Machine-learning estimates, not calculations

estimated r2SCAN+rVV10 predicts that an Al (001)/NaCl (110) (rock salt type) stack (remark: this method failed a lab check: a work of adhesion's change between two substrates) has a work of separation of 0.3 J m⁻².
estimated r2SCAN+rVV10 gives Ccce AuSn<sub>4</sub> (010) deposited on P4/mmm CoPt (101) a work of separation of 2.6 J m⁻².
estimated r2SCAN+rVV10 gives I4/mmm PbF<sub>4</sub> (001) deposited on Pm-3m ScF<sub>3</sub> (100) a work of separation of 0.7 J m⁻².
estimated r2SCAN+rVV10 predicts that Pnma YAlO<sub>3</sub> (001) deposited on Pnma YCrO<sub>3</sub> (100) has a work of separation of 3.7 J m⁻².
estimated r2SCAN+rVV10 predicts that R-3c Ni3C(01-12) on F-43m BeS(110) (remark: this method failed a lab check: work of separation) has a work of separation of 1.6 J m⁻².
estimated r2SCAN+rVV10 gives I4<sub>1</sub>/amd MoB (001) deposited on R-3 BiI<sub>3</sub> (0001) (remark: this method failed a lab check: work of separation) a work of separation of 0.5 J m⁻².
estimated r2SCAN+rVV10 gives I4/mcm Fe<sub>2</sub>B (101) deposited on Pm-3m HoHg (111) a work of separation of 2.9 J m⁻².
estimated r2SCAN+rVV10 predicts that P2<sub>1</sub>/m NbSe<sub>3</sub> (001) deposited on P6<sub>3</sub>/mmc PtSn (10-11) has a work of separation of 1.2 J m⁻².
estimated r2SCAN+rVV10 predicts that a K (110)/MoSi<sub>2</sub> (001) (molybdenum disilicide type) stack (remark: this method has passed no lab check, and failed one on pairs that react) has a work of separation of 1 J m⁻².
estimated r2SCAN+rVV10 predicts that P4/mmm CoPt (101) deposited on P4<sub>2</sub>/mnm IrO<sub>2</sub> (100) has a work of separation of 2.8 J m⁻².
estimated r2SCAN+rVV10 predicts that Pm-3m FeNi<sub>3</sub> (111) deposited on R-3c Fe<sub>2</sub>O<sub>3</sub> (0001) (remark: this method failed a lab check: work of separation) has a work of separation of 1.5 J m⁻².
estimated r2SCAN+rVV10 predicts that Cmcm TaB (111) deposited on Fm-3m TiC (100) has a work of separation of 3.3 J m⁻².
estimated r2SCAN+rVV10 predicts that P6<sub>3</sub>/mcm Ti<sub>5</sub>Si<sub>3</sub> (10-10) deposited on P4<sub>2</sub>/mnm IrO<sub>2</sub> (100) has a work of separation of 5.8 J m⁻².
estimated r2SCAN+rVV10 gives a Ti (0001)/NaCl (001) (rock salt type) stack (remark: this method failed a lab check: a work of adhesion's change between two substrates) a work of separation of 0.6 J m⁻².
estimated r2SCAN+rVV10 gives P6/mmm TaB<sub>2</sub> (10-11) deposited on C2/m Ga<sub>4</sub>GeO<sub>8</sub> (001) (remark: this method failed a lab check: work of separation) a work of separation of 1.6 J m⁻².
estimated r2SCAN+rVV10 predicts that Fddd TiSi2(010) on F-43m CdS(100) (remark: this method failed a lab check: work of separation) has a work of separation of 1.4 J m⁻².
estimated r2SCAN+rVV10 gives I4/mmm Ba<sub>4</sub>Sb<sub>2</sub>O (001) deposited on Cmcm Gd<sub>3</sub>NbO<sub>7</sub> (100) a work of separation of 1.3 J m⁻².
estimated r2SCAN+rVV10 gives Pnma IrSi (011) deposited on Pnma PdGe (011) a work of separation of 3.1 J m⁻².
estimated r2SCAN+rVV10 gives Pm-3m TbHg(111) on R-3 MgTiO3(0001) (remark: this method failed a lab check: work of separation) a work of separation of 2.2 J m⁻².
estimated r2SCAN+rVV10 gives Fddd Ag<sub>2</sub>SO<sub>4</sub> (001) deposited on Fm-3m Rb<sub>2</sub>Se (111) a work of separation of 0.4 J m⁻².
estimated r2SCAN+rVV10 predicts that Fdd2 Y<sub>3</sub>Ge<sub>5</sub> (011) deposited on I4/mcm Cr<sub>5</sub>B<sub>3</sub> (101) has a work of separation of 3.5 J m⁻².
estimated r2SCAN+rVV10 predicts that Pnma MoGe<sub>2</sub> (101) deposited on Pnma Ca<sub>2</sub>GeO<sub>4</sub> (100) (remark: this method failed a lab check: work of separation) has a work of separation of 1.3 J m⁻².
estimated r2SCAN+rVV10 predicts that a Ce (111)/MgTiO<sub>3</sub> (10−14) (ilmenite type) stack (remark: this method failed a lab check: a work of adhesion's change between two substrates) has a work of separation of 1.7 J m⁻².
estimated r2SCAN+rVV10 predicts that P4<sub>2</sub>/mnm MgF<sub>2</sub> (110) deposited on I4/mmm K<sub>2</sub>MgH<sub>4</sub> (001) has a work of separation of 0.4 J m⁻².
estimated r2SCAN+rVV10 predicts that I-42d CuGaS<sub>2</sub> (101) deposited on R-3m RbLuSe<sub>2</sub> (10-14) has a work of separation of 0.6 J m⁻².
estimated r2SCAN+rVV10 predicts that P4<sub>2</sub>/mnm ZnF<sub>2</sub> (110) deposited on Cmc2<sub>1</sub> Ag<sub>2</sub>GeS<sub>3</sub> (110) has a work of separation of 0.6 J m⁻².
estimated r2SCAN+rVV10 gives Pm-3m Ti<sub>3</sub>InN (100) deposited on R-3m CuInO<sub>2</sub> (11-20) (remark: this method failed a lab check: work of separation) a work of separation of 3 J m⁻².
estimated r2SCAN+rVV10 gives Pca2<sub>1</sub> PtGeSe (100) deposited on I4/mmm Ba<sub>3</sub>In<sub>2</sub>O<sub>6</sub> (001) a work of separation of 1.1 J m⁻².
estimated r2SCAN+rVV10 predicts that F-43m ZnSe (110) deposited on F-43m GaN (110) has a work of separation of 0.8 J m⁻².
estimated r2SCAN+rVV10 gives Pm-3m RuAl(110) on Fm-3m SrF2(110) (remark: this method failed a lab check: work of separation) a work of separation of 0.6 J m⁻².
estimated r2SCAN+rVV10 predicts that Pnnm CrB<sub>4</sub> (001) deposited on P-31m CaSb<sub>2</sub>O<sub>6</sub> (10-11) (remark: this method failed a lab check: work of separation) has a work of separation of 2.3 J m⁻².
estimated r2SCAN+rVV10 gives P6/mmm MgB2(0001) on I41/amd YVO4(100) (remark: this method failed a lab check: work of separation) a work of separation of 0.9 J m⁻².